ML-r2SCAN+rVV10 predicts that I4/mmm Rb2HgO2(001) on P63/mmc InSe(0001) (remark: this method failed a lab check) has a work per unit area to separate the interface into two free surfaces of 0.2 J m⁻².
ML-r2SCAN+rVV10 predicts that the L21 Co₂FeAl(110)/β-Mo₂N(001) interface (remark: this method failed a lab check) has a work per unit area to separate the interface into two free surfaces of 3.5 J m⁻².
ML-r2SCAN+rVV10 gives the tetragonal Nb₄N₅(100)/cubic barium stannate (100) interface, fit 2 (remark: this method failed a lab check) a work per unit area to separate the interface into two free surfaces of 2.5 J m⁻².
ML-r2SCAN+rVV10 gives the rhombohedral sodium nitrate (0001)/rock-salt magnesium oxide (100) interface (remark: this method failed a lab check) a work per unit area to separate the interface into two free surfaces of 0.4 J m⁻².
ML-r2SCAN+rVV10 predicts that the trigonal Sb₂Te(0001)/Cr₅Au₃(112) [I4/mcm] interface (remark: this method failed a lab check) has a work per unit area to separate the interface into two free surfaces of 1.8 J m⁻².
ML-r2SCAN+rVV10 gives Pm-3m YPd3(100) on F-43m BeSe(100) (remark: this method failed a lab check) a work per unit area to separate the interface into two free surfaces of 1.9 J m⁻².
ML-r2SCAN+rVV10 predicts that R-3m RbLuO2(0001) on Fm-3m HgF2(111), fit 2 (remark: this method failed a lab check) has a work per unit area to separate the interface into two free surfaces of 0.7 J m⁻².
ML-r2SCAN+rVV10 gives the spinel zinc chromite (100)/hexagonal calcium monophosphide (10-10) interface (remark: this method failed a lab check) a work per unit area to separate the interface into two free surfaces of 2.5 J m⁻².
ML-r2SCAN+rVV10 gives P4/mmm NbIr(101) on Fm-3m Cu(110) (remark: this method failed a lab check) a work per unit area to separate the interface into two free surfaces of 3.7 J m⁻².
ML-r2SCAN+rVV10 gives Fm-3m Ag(110) on P63/mmc InGaO3(10-10) (remark: this method failed a lab check) a work per unit area to separate the interface into two free surfaces of 1.1 J m⁻².
ML-r2SCAN+rVV10 gives the tetragonal titanium trialuminide (112)/foordite tin niobate (100) interface (remark: this method failed a lab check) a work per unit area to separate the interface into two free surfaces of 0.9 J m⁻².
ML-r2SCAN+rVV10 gives the cubic aluminum phosphide (110)/zinc-blende zinc telluride (100) interface (remark: this method failed a lab check) a work per unit area to separate the interface into two free surfaces of 0.6 J m⁻².
ML-r2SCAN+rVV10 gives R-3m PdCoO2(0001) on Fdd2 Au2O3(010) (remark: this method failed a lab check) a work per unit area to separate the interface into two free surfaces of 3.8 J m⁻².
ML-r2SCAN+rVV10 predicts that the trigonal Sb₂Te(0001)/cubic YPd₃(111) interface (remark: this method failed a lab check) has a work per unit area to separate the interface into two free surfaces of 1.7 J m⁻².
ML-r2SCAN+rVV10 predicts that the monoclinic strontium metasilicate (10-1)/fcc copper(110) interface, fit 4 (remark: this method failed a lab check) has a work per unit area to separate the interface into two free surfaces of 1.0 J m⁻².
ML-r2SCAN+rVV10 predicts that P4/nmm Bi2OS2(001) on Fm-3m Ni(100) (remark: this method failed a lab check) has a work per unit area to separate the interface into two free surfaces of 2.5 J m⁻².